None of the values below was calculated or measured; each is a machine-learned estimate of what the named method would yield. Some random noise has been added.

According to ML-estimated HSE06, the neutral-pair binding energy for C at a site normally held by F next to O on the F sublattice in CaF2 equals about 4.7 eV.
For the first-neighbour pair formed by a single Fe atom replacing Al and Li at an interstitial site in AlN (P63mc), we find the ML-estimated HSE06 binding energy (energy released when two neutral defects form a neutral pair) to be 1.4 eV.
In this work, the pairwise binding energy for a defect pair in zinc-blende GaSb with the Se_Sb substitutional defect next to substitutional N on the Sb site (remark: all defects neutral) at the ML-estimated HSE06 level is 0.7 eV.
Method: ML-estimated HSE06; property: defect-pair binding energy (all species neutral, positive for attraction); structure: a single Sb atom replacing O and the Ti_Be substitutional defect on neighbouring sites in wurtzite BeO; value: 4.33 eV.
Within ML-estimated HSE06, the pair binding energy (energy of the isolated neutral defects minus that of the neutral pair) for Re substituting for Ga paired with a single F atom replacing As at nearest-neighbour distance in GaAs (F-43m) comes to about 0.1 eV.
We consider SiC (F-43m) containing Cl on the C sublattice and Br on the C sublattice as nearest neighbours, for which the ML-estimated HSE06 neutral complex binding energy is 0.2 eV.
Entry for substitutional In on the Mo site in the first coordination shell of the S monovacancy in monolayer MoS2: ML-estimated HSE06 complex binding energy (sum of the two neutral formation energies minus that of the neutral pair) = 2.47 eV.
With the ML-estimated HSE06 functional, the defect binding energy (pair and separate parts all uncharged, positive means bound) for Bi occupying one O site with one Mo atom in an interstitial position as its nearest neighbour in fluorite CeO2 works out to about 1.3 eV.
The ML-estimated HSE06 data give the pair binding strength (energy by which the neutral pair lies below its separate neutral constituents) for interstitial Li and Ga on the Hf sublattice side by side in Hf0.5Zr0.5O2 in hafnia's polar orthorhombic form, with Hf and Zr in alternate (001) planes as about 5.0 eV.
Our ML-estimated HSE06 estimate of the neutral-pair binding energy for an extra Mn atom between lattice sites adjacent to a single As atom replacing Mg in rock-salt MgO is about 4.83 eV.
ML-estimated HSE06 neutral-pair binding energy for the nearest-neighbour configuration of the B interstitial and an extra O atom between lattice sites in polar orthorhombic HfO2: 5.13 eV.
Based on ML-estimated HSE06, the pair binding energy for Ga substituting for Ce and a vacancy left by a missing O atom in adjacent positions in the CeO2 (Fm-3m) lattice (remark: all defects neutral) is estimated at 1.2 eV.
Going by ML-estimated HSE06, the neutral-pair binding energy for GeO2 (P3121) with Au at a site normally held by Ge sitting right next to the O vacancy should be 3.4 eV.
[ML-estimated HSE06] The pair binding energy (neutral charge states, negative if unbound) for the nearest-neighbour configuration of one Fe atom in an interstitial position and the Cd-on-Ti substitution in tetragonal SrTiO3 is 3.64 eV.
The ML-estimated HSE06 data give the defect-defect binding energy for wurtzite ZnO with one Hf atom in place of a host Zn atom sitting right next to a single Ru interstitial (remark: all defects neutral) as 0.68 eV.
Note on a single S interstitial and O at an interstitial site side by side in 3C-SiC: defect-pair binding energy (all species neutral, positive for attraction) with ML-estimated HSE06 is 1.4 eV.
